Approximate values from a learned model:

monoclinic Cs2LaScSe4 (P2/m) by ML-r2SCAN+rVV10 -> hole effective mass 0.8 mₑ
Mg10ClO8F3 (P-1) by ML-r²SCAN -> hole effective mass 5 mₑ
Zn5MnSe6 (C2/m) by ML-r2SCAN+rVV10 -> hole effective mass 0.8 mₑ
Cs2Au3Sb3 (C2) by ML-r2SCAN+rVV10 -> hole effective mass 0.7 mₑ
orthorhombic NaF2CoO4 (Pmn21) by ML-r2SCAN+U -> hole effective mass 13 mₑ
CaIn2GeF12 (P312) by ML-r²SCAN -> hole effective mass 21 mₑ
tetragonal Ca2AlO3Cl (P4/nmm) by ML-r²SCAN -> hole effective mass 1.5 mₑ
orthorhombic Ta2Pt3S8 (Pbam) by ML-r²SCAN -> hole effective mass 1.4 mₑ
tetragonal MgAu2GeS4 (P4bm) by ML-r2SCAN+rVV10 -> hole effective mass 0.7 mₑ
orthorhombic Mg2ZnAs2 (Ibam) by ML-r²SCAN -> hole effective mass 0.4 mₑ
tetragonal Rb2HfI4F2 (I4/mmm) by ML-r2SCAN+rVV10 -> hole effective mass 0.9 mₑ
Sr2GaTiS5 (Cmc21) by ML-r²SCAN -> hole effective mass 12 mₑ
tetragonal Zn6SbAs2I3 (I-42m) by ML-r2SCAN+rVV10 -> hole effective mass 0.5 mₑ
orthorhombic Sc3BeTlBr3F9 (Pmmm) by ML-r²SCAN -> hole effective mass 1.3 mₑ
Ca2ScGeN (P21/m) by ML-r²SCAN -> hole effective mass 0.24 mₑ
tetragonal Cs2KNiSi6 (I4/mmm) by ML-r2SCAN+U -> hole effective mass 0.9 mₑ
monoclinic CuFe(CO3)2 (C2) by ML-r²SCAN -> hole effective mass 9 mₑ
tetragonal Be2SnGeP4 (I-4) by ML-r2SCAN+rVV10, averaged at 300 K -> average hole effective mass 0.4 mₑ
monoclinic Cs2FrGe2Cl7 (C2/m) by ML-r2SCAN+rVV10 -> hole effective mass 0.28 mₑ
triclinic C28H20N2O4 (P-1) by ML-r2SCAN+rVV10 -> hole effective mass 7 mₑ
triclinic Ru2Se3S6 (P-1) by ML-r2SCAN+rVV10 -> hole effective mass 1.8 mₑ
orthorhombic Mn2InGa2PbO8 (Pnma) by ML-r2SCAN+U -> hole effective mass 7 mₑ
monoclinic CrTaSO6 (C2/c) by ML-r2SCAN+U -> hole effective mass 6 mₑ
monoclinic MnSiO3 (C2/c) by ML-r2SCAN+U -> hole effective mass 11 mₑ